{"formula": "P63mc MoN(10-10) on P63mc MgTe(11-20)", "xc": "ML-r²SCAN+rVV10 with HSE06 band edges", "remark": "this method failed a lab check", "electron barrier height [eV]": 1.44}
{"formula": "tetragonal NbTe4(100)/tetragonal CuInSe2(110) stack", "xc": "ML-r²SCAN+rVV10 with HSE06 band edges", "remark": "this method failed a lab check", "electron barrier height [eV]": 0.22}
{"formula": "hexagonal Ru2B3(10-10)/cubic CaS(100) stack", "xc": "ML-r²SCAN+rVV10 with HSE06 band edges", "remark": "this method failed a lab check", "electron barrier height [eV]": 1.15}
{"formula": "hexagonal Ti3Se4(10-10)/orthorhombic YF3(010) stack", "xc": "ML-r²SCAN+rVV10 with HSE06 band edges", "remark": "this method failed a lab check", "electron barrier height [eV]": 2.76}
{"formula": "hexagonal Pd2Si(10-10)/tetragonal GeO2(110) stack, lattice match 2", "xc": "ML-r²SCAN+rVV10 with HSE06 band edges", "remark": "this method failed a lab check", "electron barrier height [eV]": 0.37}
{"formula": "P-3m1 TiTe2(0001) on I41/amd TbVO4(110)", "xc": "ML-r²SCAN+rVV10 with HSE06 band edges", "remark": "this method failed a lab check; 4f levels left out", "electron barrier height [eV]": 0.81}
{"formula": "Chevrel-phase Mo3Te4(10-11)/orthorhombic Al2TiO5(010) stack", "xc": "ML-r²SCAN+rVV10 with HSE06 band edges", "remark": "this method failed a lab check", "electron barrier height [eV]": 0.87}
{"formula": "α-Ga(001)/cubic PbSe(110) stack", "xc": "ML-r²SCAN+rVV10 with HSE06 band edges", "remark": "this method failed a lab check", "electron barrier height [eV]": -0.27}
{"formula": "CsCl-type NdHg(110)/cubic CaO(100) stack", "xc": "ML-r²SCAN+rVV10 with HSE06 band edges", "remark": "this method failed a lab check; 4f levels left out", "electron barrier height [eV]": 1.17}
{"formula": "bcc Nb(110)/monoclinic CuNbO3(110) stack", "xc": "ML-r²SCAN+rVV10 with HSE06 band edges", "remark": "this method failed a lab check", "electron barrier height [eV]": 0.42}
{"formula": "P63/mmc Ru(10-11) on P-3m1 SrZn2As2(0001)", "xc": "ML-r²SCAN+rVV10 with HSE06 band edges", "remark": "this method failed a lab check", "electron barrier height [eV]": 0.34}
{"formula": "I4/mmm Pt2Si(100) on F-43m ZnTe(100)", "xc": "ML-r²SCAN+rVV10 with HSE06 band edges", "remark": "this method failed a lab check", "electron barrier height [eV]": 1.51}
{"formula": "fcc Al(111)/tetragonal SnO2(100) stack", "xc": "ML-r²SCAN+rVV10 with HSE06 band edges", "remark": "this method failed a lab check", "electron barrier height [eV]": -0.54}
{"formula": "cubic LaH2(110)/orthorhombic BaCO3(100) stack", "xc": "ML-r²SCAN+rVV10 with HSE06 band edges", "remark": "this method failed a lab check", "electron barrier height [eV]": 1.15}
{"formula": "anti-ThCr2Si2-type La2BiO2(101)/zinc-blende BeTe(110) stack", "xc": "ML-r²SCAN+rVV10 with HSE06 band edges", "remark": "this method failed a lab check", "electron barrier height [eV]": 0.81}
{"formula": "monoclinic TaAs2(20-1)/tetragonal SnO2(110) stack", "xc": "ML-r²SCAN+rVV10 with HSE06 band edges", "remark": "this method failed a lab check", "electron barrier height [eV]": -0.26}
{"formula": "Fm-3m Co2FeAl(100) on Fm-3m ZrO2(111)", "xc": "ML-r²SCAN+rVV10 with HSE06 band edges", "remark": "this method failed a lab check", "electron barrier height [eV]": 1.41}
{"formula": "cubic TiN(100)/rhombohedral RbLaS2(0001) stack", "xc": "ML-r²SCAN+rVV10 with HSE06 band edges", "remark": "this method failed a lab check", "electron barrier height [eV]": 2.83}
{"formula": "cubic LaH2(110)/half-Heusler YPtSb(110) stack", "xc": "ML-r²SCAN+rVV10 with HSE06 band edges", "remark": "this method failed a lab check", "electron barrier height [eV]": 0.61}
{"formula": "Pm-3m Fe4N(110) on P63mc CdSe(11-20)", "xc": "ML-r²SCAN+rVV10 with HSE06 band edges", "remark": "this method failed a lab check", "electron barrier height [eV]": -0.10}
{"formula": "orthorhombic V2B3(111)/orthorhombic Al4CO4(010) stack", "xc": "ML-r²SCAN+rVV10 with HSE06 band edges", "remark": "this method failed a lab check", "electron barrier height [eV]": 1.82}
{"formula": "hexagonal Hf(0001)/SnSe(010) (Cmcm) stack", "xc": "ML-r²SCAN+rVV10 with HSE06 band edges", "remark": "this method failed a lab check", "electron barrier height [eV]": 0.01}
{"formula": "hexagonal C(0001)/monoclinic MnPS3(001) stack", "xc": "ML-r²SCAN+rVV10 with HSE06 band edges", "remark": "this method failed a lab check", "electron barrier height [eV]": 0.76}
{"formula": "Pm-3m MgAu(110) on I4/mmm Sr3Ti2O7(001)", "xc": "ML-r²SCAN+rVV10 with HSE06 band edges", "remark": "this method failed a lab check", "electron barrier height [eV]": 0.20}